{"compound": "amorphous HfO2-La2O3-Al2O3-ZrO2 (molar ratio 43.4:17.8:13.8:25)", "method": "ML-r2SCAN+rVV10", "remark": "a learned potential made the glass", "Young's modulus [GPa]": 119}
{"compound": "Ga3In2Y3O12 garnet", "method": "ML-DFT-r2SCAN", "electron band mass [m_0]": 0.35}
{"compound": "Mn23H14Cl2O", "space_group": "P-1", "method": "ML-r2SCAN+rVV10", "estimated band gap Eg [eV]": 0.00}
{"compound": "Fe5Pd", "space_group": "P4/mmm", "method": "ML-DFT-r2SCAN", "bare plasma frequency ωpl [eV]": 6.04}
{"compound": "V2ScZrSi2", "space_group": "Fd-3m", "method": "ML-DFT-r2SCAN", "estimated band gap Eg [eV]": 0.00}
{"compound": "amorphous SiO2-MgO (molar ratio 56:44)", "method": "ML-DFT-r2SCAN", "remark": "a learned potential made the glass", "static dielectric constant": 6.51}
{"compound": "Si3F7FeN2O2S", "space_group": "P-1", "method": "ML-r2SCAN+rVV10", "hole effective mass mp* [m_0]": 17.1}
{"compound": "ordered La2ScCrTe1.5S4.5", "space_group": "P21/c", "system": "La vacancy, optimal growth conditions for forming the defect", "method": "ML-r2SCAN with HSE06 band edges", "remark": "further charges may be stable", "formation energy with the Fermi level at midgap [eV]": 1.21}
{"compound": "Fe2Ni2Mg3Li", "space_group": "P3m1", "method": "ML-DFT-r2SCAN", "rigidity modulus [GPa]": 37.5}
{"compound": "zirconyl carbonate (ZrO(CO3))", "space_group": "Pbcm", "system": "(111) slab", "method": "ML-r2SCAN+rVV10", "IP [eV]": 7.38}
{"compound": "TlEr3B(110) surface", "space_group": "Pm-3m", "method": "ML-DFT-PBEsol", "surface energy [J/m²]": 1.30}
{"compound": "CdSe (000-1)/V3Ge interface", "method": "ML-r2SCAN with HSE06 band edges", "remark": "this method failed a lab check", "barrier height ΦBn [eV]": 0.21}